Surrogate-model predictions.

Q: What does ML-r2SCAN+rVV10 give for triclinic C₁₂H₁₆Cl₅N₂Sb (P1̄, triclinic)?
A: The predicted band gap is 2.82 eV.

Task: estimate the ML-r2SCAN+rVV10 result for triclinic Al₂Be₃ZnAg₂Te₈ (P1, triclinic).
Answer: predicted band gap 2.12 eV

Q: What does ML-r²SCAN give for Ti6S2N3 (C2/m)?
A: The predicted band gap is 0.00 eV.

Task: estimate the ML-r2SCAN+rVV10 result for hexagonal IrBiGaO₆ (P6₃/mcm, hexagonal).
Answer: predicted band gap 0.00 eV

Q: What does ML-r²SCAN give for orthorhombic MnPt₂Si (Cmcm, orthorhombic)?
A: The predicted band gap is 0.00 eV.

Task: estimate the ML-r2SCAN+U result for trigonal CrTmTeO₆ (P3̄1c, trigonal) (remark: 4f levels left out).
Answer: predicted band gap 3.14 eV

Task: estimate the ML-r2SCAN+rVV10 result for monoclinic Cs₅BrCl₄ (C2/c, monoclinic).
Answer: predicted band gap 5.17 eV

Q: What does ML-r2SCAN+rVV10 give for triclinic C₂₂H₂₂CoN₄O₆ (P1̄, triclinic)?
A: The predicted band gap is 1.55 eV.